Machine-learning estimates, not calculations

{"formula": "I4/mmm Y2BiO2(001) on P63/mcm Ti5Si3(10-10)", "xc": "ML-estimated r2SCAN+rVV10", "work per unit area to separate the interface into two free surfaces [J/m^2]": 2.52}
{"formula": "tetragonal Sr2ZnN2(110) covered by hexagonal MoS2(0001)", "xc": "ML-estimated r2SCAN+rVV10", "work per unit area to separate the interface into two free surfaces [J/m^2]": 0.5}
{"formula": "P-6m2 MoP(10-10) on Fm-3m NaCl(100)", "xc": "ML-estimated r2SCAN+rVV10", "remark": "this method failed a lab check: work of separation", "work per unit area to separate the interface into two free surfaces [J/m^2]": 0.3}
{"formula": "hexagonal CuS(0001) covered by hexagonal NiSb(0001)", "xc": "ML-estimated r2SCAN+rVV10", "work per unit area to separate the interface into two free surfaces [J/m^2]": 3.02}
{"formula": "cubic CoAl2O4(100) covered by oP10-CrB4(101)", "xc": "ML-estimated r2SCAN+rVV10", "remark": "this method failed a lab check: work of separation", "work per unit area to separate the interface into two free surfaces [J/m^2]": 2.4}
{"formula": "R3m Sb2TeSe2(0001) on Fm-3m KI(110)", "xc": "ML-estimated r2SCAN+rVV10", "work per unit area to separate the interface into two free surfaces [J/m^2]": 0.22}
{"formula": "Pnma IrSi(011) on P21 Te2O5(001)", "xc": "ML-estimated r2SCAN+rVV10", "remark": "this method failed a lab check: work of separation", "work per unit area to separate the interface into two free surfaces [J/m^2]": 1.53}
{"formula": "orthorhombic AlInN2(100) [wurtzite (11-20)] covered by orthorhombic Nb2C(011)", "xc": "ML-estimated r2SCAN+rVV10", "remark": "this method failed a lab check: work of separation", "work per unit area to separate the interface into two free surfaces [J/m^2]": 2.85}